{"formula": "C16H12N4S2", "sg": "P-1, No. 2", "xc": "ML-r2SCAN+rVV10", "mean electron mass [electron masses]": 4.5}
{"formula": "lithium arsenate", "sg": "I-42m, No. 121", "case": "(110)-oriented surface", "xc": "ML-DFT (r2SCAN)", "ionization potential [eV]": 6.62}